These notes report only estimates from a machine-learned model of what the named methods would give, not calculations or measurements. Some random noise has been added.

With exchange and correlation described by ML-predicted DFT-HSE06, the binding energy E_b for neutral pair from neutral constituents (energy released on pairing) for a vacancy of Al next to N on As's site in zinc-blende AlAs (F-43m) is 0.81 eV.
For Ge on La's site next to interstitial Ni in hexagonal La2O3 (P-3m1), we find the ML-predicted DFT-HSE06 complex binding energy (energy released on pairing) for neutral pair from neutral constituents to be 1.9 eV.
Our ML-predicted DFT-HSE06 estimate of the pair binding energy for neutral defects (energy released on pairing) for C on N's site next to interstitial N in h-BN (P63/mmc) is 1.6 eV.
For an O monovacancy adjacent to a vanadium substitutional on Cu in cuprite Cu2O, we find the ML-predicted DFT-HSE06 binding energy Eb for neutral pair from neutral constituents (positive if bound) to be 0.5 eV.
Evaluating the binding energy (positive if they attract) (between neutral defects) for the B-F pair (B_{Al}–Fᵢ) in θ-aluminium oxide with ML-predicted DFT-HSE06 gives 1.44 eV.
The ML-predicted DFT-HSE06 pair binding energy for neutral pair from neutral constituents (positive if bound) for Zr on Ti's site next to interstitial Al in anatase TiO2 (I41/amd) is 0.5 eV.
Estimated binding energy E_b for neutral pair from neutral constituents (isolated defects minus complex) for interstitial vanadium next to interstitial Zn in zinc-blende AlAs (F-43m) (ML-predicted DFT-HSE06): 1.3 eV.
Q: What is the ML-predicted DFT-HSE06 complex binding energy (positive if bound) for neutral defects for As on Al's site next to Cl on O's site in α-Al2O3 (R-3c)? A: 1.1 eV.
